Surrogate-model predictions

- Ti3Al (0001) on a Sr2Ta2O7 (010) substrate: ML-estimated r2SCAN+rVV10 (remark: this method failed a lab check: work of separation) work of separation 1.87 J/m²
- LaRh (111) on an YPd3 (100) substrate: ML-estimated r2SCAN+rVV10 work of separation 2.96 J/m²
- P63/mmc Zr(0001) on I-42d CuPN2(100): ML-estimated r2SCAN+rVV10 (remark: this method failed a lab check: work of separation) work of separation 4.28 J/m²
- YNi2 (100) on an Y4C5 (110) substrate: ML-estimated r2SCAN+rVV10 work of separation 2.55 J/m²
- Sb2Te (0001) on an Ag (111) substrate: ML-estimated r2SCAN+rVV10 work of separation 1.01 J/m²
- CuAu3 (111) on a fcc Co (111) substrate: ML-estimated r2SCAN+rVV10 work of separation 3.15 J/m²
- ZrSi (010) on a Na (100) substrate: ML-estimated r2SCAN+rVV10 work of separation 0.96 J/m²
- TmIn3 (110) on a δ-NbN (100) substrate: ML-estimated r2SCAN+rVV10 work of separation 1.66 J/m²
- Pbam Ti9Se2(100) on Pm-3m NbIr3(110): ML-estimated r2SCAN+rVV10 work of separation 5.86 J/m²
- LaSn3 (100) on a RuAl (110) substrate: ML-estimated r2SCAN+rVV10 work of separation 2.82 J/m²
- Al3Sc (111)/BaF2 (110) (fluorite structure) interface: ML-estimated r2SCAN+rVV10 (remark: this method failed a lab check: a work of adhesion's change between two substrates) work of separation 0.57 J/m²
- Pt2B (0001) on a ScAuSn (110) substrate: ML-estimated r2SCAN+rVV10 (remark: this method failed a lab check: work of separation) work of separation 3.31 J/m²
- Sn (110) on a SrCN2 (11-20) substrate: ML-estimated r2SCAN+rVV10 (remark: this method failed a lab check: work of separation) work of separation 0.52 J/m²
- TiAl (110) on a VP (10-10) substrate: ML-estimated r2SCAN+rVV10 work of separation 3.18 J/m²
- LaSb (100) on a V8N (100) substrate: ML-estimated r2SCAN+rVV10 work of separation 2.44 J/m²
- La (111)/Ta-terminated TaN (10−12) (tungsten carbide structure) interface: ML-estimated r2SCAN+rVV10 (remark: this method has passed no lab check, and failed one on pairs that react) work of separation 2.69 J/m²